Machine-learning estimates for possibly hypothetical materials

Calculations on BAsO3 in P213 with ML-HSE06 with spin-orbit coupling where it matters, over all directions yield an effective mass of electrons of 3.0 m0.

With ML-DFT-HSE06, we obtain for a Mn atom occupying a Re lattice site in Mg₈Hg₃ReS₁₂ in P1 (remark: further charges may be stable) a transition level ε(+/0) measured from the VBM of 0.18 eV.

With ML-DFT-HSE06, we obtain for SrY<sub>2</sub>Se<sub>4</sub> in P2/c a predicted band gap of 2.24 eV.

With ML-r²SCAN+U, we obtain for MgZnMnSiO<sub>6</sub> in Cmce an effective hole mass of 4.2 m0.

With ML-r²SCAN+rVV10 with HSE06 band edges, we obtain for a Te monovacancy (V<sub>Te</sub>) in Bi<sub>4</sub>TeS<sub>5</sub> in P2<sub>1</sub>/m (defect formation energy minimized over growth conditions) (remark: further charges may be stable) a defect formation enthalpy with the Fermi energy at midgap of 0.41 eV.

With ML-DFT-r2SCAN, we obtain for GaTa3O9 in Pmma a predicted band gap of 2.75 eV.

Calculations on CsDyGeI<sub>6</sub> in P312 with ML-r²SCAN+rVV10 yield an effective mass of electrons of 2.38 m0.

Calculations on V<sub>Gd</sub> migration in Gd<sub>3</sub>Ni<sub>6</sub>Ga<sub>2</sub> in Im-3m (path: the easiest) with ML-r²SCAN on a learned potential's paths yield an E<sub>mig</sub> of 1.30 eV.

With ML-HSE06 + SOC, we obtain for the InAs/In<sub>x</sub>Al<sub>1−x</sub>Sb (x = 0.25) interface, strained to InAs<sub>0.875</sub>Sb<sub>0.125</sub> (001) (remark: this method failed a lab check) a VBO (InAs − In<sub>0.25</sub>Al<sub>0.75</sub>Sb) of -0.34 eV.

Calculations on Pb<sub>15</sub>O<sub>16</sub> in P1 with ML-r²SCAN+U yield an effective mass of electrons of 0.90 m0.

With ML-DFT-r2SCAN, we obtain for yttrium dichloride (YCl<sub>2</sub>) in Cmcm an average linear thermal expansivity at room temperature of 18.2 ppm/°C.

Calculations on Os (0001)/SiO<sub>2</sub> (0001) (quartz type) with ML-r²SCAN+rVV10 with HSE06 band edges yield an n-type barrier height of 3.21 eV.